formula & space group & method & DOS(E$_{F}$) [per eV per atom] \\
\hline
Al2 Ta8 Ti3 V3 & P$\bar{3}$m1, #164 & ML-DFT (r2SCAN) & 0.9 \\